Surrogate-model predictions

ML-estimated r²SCAN+rVV10 predicts that TaIr3(100)/Mo2N(001) has an interface separation energy of 4.6 J/m2.
ML-estimated r²SCAN+rVV10 predicts that Tl(0001) on LiGaO2(010) (β-NaFeO2 structure) (remark: this method failed a lab check: a work of adhesion's change between two substrates) has a work of interfacial separation per unit area of 0.6 J/m2.
ML-estimated r²SCAN+rVV10 gives ZrTe3(001)/SrPd2(100) an interface separation energy of 1.5 J/m2.
ML-estimated r²SCAN+rVV10 gives Co2MnGa(110)/Nb4O5(100) an interface separation energy of 3.4 J/m2.